Estimates, from a fitted model

Each compound, then its ML-estimated refractive index
K₂MgH₁₂W₂O₁₄ (P2₁/c, no. 14): 1.61
PbAl6Te10: 2.88
Mn₃Ga₂Si₃O₁₂: 1.84
BaDyAlO₄: 1.89
SrSnSi₂O₆ (Cmcm, no. 63): 1.81
SmNb₃FeO₁₀: 2.34
BaCr₂TeO₇: 2.03
Na₂Ca₂S₃O₁₂: 1.54
Cd₃Al₂(GeO₄)₃: 1.90
NaCdBr₃(H₂S)₂: 1.80
(NH₄)₂ZnCl₄: 1.61
Ca₁.₀₃Mn₀.₈₄Fe₀.₀₁₅Mg₀.₁₀₃₅Zn₀.₀₁₁₅C₂O₆: 1.69
LuYbO3 (R-3c): 1.98
ZnH2CClO3: 1.64
BaNa2SO5: 1.60
K5Al3F14: 1.35
Cs₂Mg₁.₉Cd₀.₁Cr₃O₁₂: 1.85
Rb₂CuBr₄(H₂O)₂: 1.71
SnCl: 2.51
Rb₃NaFeBr₆: 1.68
Pr₂Si₂Se₇ (P2₁/c, no. 14): 2.74
ordered Na₁.₅Li₁.₅GaF₆: 1.37
CaMn2TeO6: 1.95
CoBCl₆: 1.79